Predictions of a model fitted to DFT for possibly hypothetical materials (not first-principles results):

With ML-r2SCAN, we obtain for Cu2Sb/diamond (100) a specific interface energy γ_i of 4.26 J/m^2.
With ML-r2SCAN, we obtain for TiMnAl4 (space group Pmma, no. 51) a G of 72 GPa.
With ML-r2SCAN with hybrid band edges, we obtain for amorphous Y0.6Ba0.4O1.3 on 4H-SiC (remark: a learned potential made the glass; this method failed a lab check) a conduction band discontinuity ΔE_c (positive if higher in the insulator) of -0.25 eV.
Calculations on In0.5Ga0.5As0.9375Sb0.0625/InP on InAs(001) with ML-HSE06 with spin–orbit coupling (remark: this method failed a lab check) yield a valence band discontinuity ΔE_v (positive if higher in the first layer) of 0.44 eV.
With ML-r2SCAN, we obtain for Ta7InAs2 (space group P4/mmm, no. 123) a predicted electronic band gap of 0.00 eV.
Calculations on melt-quenched amorphous silicon yttrium scandium oxynitride (Y/(Si+Y+Sc) = 0.06, Sc/(Si+Y+Sc) = 0.04, N/(N+O) = 0.21) with ML-HSE06 (remark: a learned potential made the glass) yield a predicted bandgap energy with band tails included of 4.68 eV.
Calculations on Li2InPb2Cl7 (space group Cmcm, no. 63) with ML-r2SCAN+rVV10 yield a m_h of 1.40 m_e.
With ML-r2SCAN, we obtain for Sn in Au at 550 K a segregation free energy at grain boundaries (ΔF_seg) of -0.34 eV.
Calculations on the Cd3InAsS3 (11-20) surface (space group P3m1, no. 156) with ML-r2SCAN+rVV10 yield an IP of 5.71 eV.
Calculations on SrSnInGa (space group C2/m) with ML-r2SCAN yield an E_form of -0.42 eV per atom.
With ML-r2SCAN with HSE06 band edges, we obtain for Yb3Ge5/AlN (0001) (remark: this method failed a lab check) an n-type Schottky barrier of 2.20 eV.
With ML-r2SCAN+U, we obtain for PrThTlNiO6 (space group P4/mmm, no. 123) (remark: 4f levels left out) a predicted electronic band gap of 1.20 eV.